Estimated by a model fitted to DFT

Crystal, Theory, Remark, W_sep [J m-2]
film of bcc W(111) on trigonal La2O3(01-11), ML-estimated r²SCAN+rVV10, this method failed a lab check: work of separation, 1.7
Zr(0001) on CoO-ended PtCoO2(01−11) (delafossite structure), ML-estimated r²SCAN+rVV10, "this method has passed no lab check, and failed one on pairs that react", 5
film of rock-salt InTe(111) on orthorhombic SnS(100), ML-estimated r²SCAN+rVV10, this method failed a lab check: work of separation, 0.4
film of cubic HfC(100) on rhombohedral KSmS2(10-11), ML-estimated r²SCAN+rVV10, this method failed a lab check: work of separation, 0.5
Mg(0001) on Sc-ended ScB2(0001) (aluminium diboride structure), ML-estimated r²SCAN+rVV10, "this method has passed no lab check, and failed one on pairs that react", 1.9
film of tetragonal ZnSnP2(100) on tetragonal SrWO4(001), ML-estimated r²SCAN+rVV10, -, 0.4
film of tetragonal Co2B(101) on trigonal ZrS2(0001), ML-estimated r²SCAN+rVV10, this method failed a lab check: work of separation, 1.3
film of tetragonal MnO2(100) on rhombohedral LiTaO3(11-20), ML-estimated r²SCAN+rVV10, -, 2.9